{"compound": "Sr₆CaSn(BO₃)₆", "space_group": "#148", "method": "ML-r²SCAN", "Debye temp. (from avg. phonon frequency) [K]": 903}